README: all listed values are machine-learned estimates of what the stated method would give and should not be cited as calculations or measurements. Some random noise has been added.

Result for a defect pair in wurtzite GaN with the Pt_i defect next to one Na atom in an interstitial position (remark: all defects neutral), ML-estimated HSE06 level, pair binding energy: 1.9 eV.
The entry for Bi occupying one Si site where VGe2 (CrSi2 type) meets Si(111) (remark: an idealized interface) records the ML-estimated r2SCAN solute segregation energy (energy with the dopant at its preferred interface site less that with it in the semiconductor) as -1.1 eV.
We report the ML-estimated r2SCAN relaxed work of adhesion for MoB(112) (α-MoB structure) coated with Y(0001), with 12.1 atoms/nm² of C at the boundary (remark: not checked against measurements) as 1.90 J/m2.
For a single Hf interstitial at the NiGe/Si(111) interface (remark: an idealized interface), ML-estimated r2SCAN gives the segregation energy per atom (most stable interface position minus a position inside the semiconductor) as about -2.01 eV.
With ML-estimated HSE06, the neutral-pair binding energy for an interstitial vanadium atom captured by the Zn monovacancy in crystalline InGaZnO4, with Ga and Zn ordered in rows is about 8.1 eV.
For the dopant segregation energy (positive if the dopant prefers the semiconductor interior to every interface site) for B on the Si sublattice at the junction of Ga and Si(111) (remark: an idealized interface), the ML-estimated r2SCAN value is -0.2 eV.
Estimated interfacial segregation energy for an interstitial Mo atom sitting between the amorphous SiO1.22N0.52 film and the SiGe(001) surface (remark: an idealized interface; a learned potential made the glass) (ML-estimated r2SCAN): -0.7 eV.
Our ML-estimated r2SCAN estimate of the interfacial segregation energy for B substituting for Ge in the interfacial region of Sc/Ge(111) (remark: an idealized interface) is about -0.59 eV.
The table lists the ML-estimated HSE06 binding energy (drop in energy from two distant neutral defects to one neutral pair) for substitutional As on the O site and Na at an interstitial site side by side in rutile SnO2 as 1.41 eV.
We consider As on a host lattice site at the SiGe(110) face beneath a layer of Sc3Si5 (remark: an idealized interface), for which the ML-estimated r2SCAN segregation energy (best interface site versus semiconductor bulk, negative values favour pile-up) is about -1.90 eV.
